These calculated values have been blurred a little, so none is exact.

As for the H interstitial at the interface between Si0.5Ge0.5 and the Si(111) substrate (1.95×10¹⁴ atoms/cm²) (remark: the alloy is an ordered stand-in), the partitioning energy (bulk Si0.5Ge0.5 minus bulk Si) with approximate r2SCAN meta-GGA comes out at -0.07 eV.
We report the approximate HSE06 hybrid DFT partition energy in In0.5Al0.5As relative to InP for S in place of As or P at the interface of In0.5Al0.5As on InP(001) (1.43×10¹⁴ per cm²) as 0.08 eV.
When an interfacial Sn impurity occupying the Al, Ga or In site in the In0.5Al0.5P-on-In0.5Ga0.5P(001) heterostructure (1.55×10¹⁴ atoms/cm²) is treated with approximate r2SCAN meta-GGA, the partition energy in In0.5Al0.5P relative to In0.5Ga0.5P is 0.12 eV.
Estimated partitioning energy (bulk Ge minus bulk Si0.25Ge0.75) for boron replacing germanium or silicon at the interface between the Ge layer and the Si0.25Ge0.75(001) substrate (1.59×10¹⁴ atoms/cm²) (remark: the alloy is an ordered stand-in) (approximate r2SCAN meta-GGA): about -0.2 eV.
[approximate HSE06 hybrid DFT] The partition energy in In0.5Al0.5As relative to InP for O in place of As or P at the interface of In0.5Al0.5As on InP(001) (1.43×10¹⁴ per cm²) is -0.78 eV.
System: the Li interstitial at the interface between Si0.75Ge0.25 and the Si(001) substrate (1.69×10¹⁴ atoms/cm²) (remark: the alloy is an ordered stand-in); functional: approximate r2SCAN meta-GGA; partitioning energy (bulk Si0.75Ge0.25 minus bulk Si): -0.02 eV.
Q: What is the approximate r2SCAN meta-GGA partition energy in In0.25Ga0.75N relative to GaN for O in place of N at the interface of In0.25Ga0.75N on GaN(0001) (2.85×10¹⁴ per cm²)? A: -0.54 eV.
Note that the approximate r2SCAN meta-GGA partitioning energy (bulk Ge minus bulk Si) for the Ge/Si(001) heterojunction with Se on an interfacial Ge or Si site (1.69×10¹⁴ atoms/cm²) is 0.1 eV.
Turning to interstitial Li at the Ge/Si(001) interface (1.69×10¹⁴ atoms/cm²), the approximate HSE06 hybrid DFT partitioning energy (bulk Ge minus bulk Si) amounts to about 0.0 eV.
Method: approximate r2SCAN meta-GGA; property: partitioning energy (bulk Si minus bulk Si0.75Ge0.25); structure: the Si/Si0.75Ge0.25(001) heterostructure with Be replacing an interfacial Ge or Si atom (1.66×10¹⁴ atoms/cm²) (remark: the alloy is an ordered stand-in); value: about 0.2 eV.
In the approximate HSE06 hybrid DFT description of O in place of As at the interface of Al0.5Ga0.5As on GaAs(001) (1.56×10¹⁴ per cm²), the partition energy in Al0.5Ga0.5As relative to GaAs is -1.01 eV.
Using approximate HSE06 hybrid DFT, we find that the partitioning energy (bulk Ge minus bulk Si0.25Ge0.75) for Na as an interstitial at the interface of Ge on Si0.25Ge0.75(001) (1.59×10¹⁴ per cm²) (remark: the alloy is an ordered stand-in) is about 0.0 eV.
The approximate r2SCAN meta-GGA data give the partition energy in In0.5Al0.5As relative to InP for Te in place of As or P at the interface of In0.5Al0.5As on InP(001) (1.43×10¹⁴ per cm²) as about 0.04 eV.
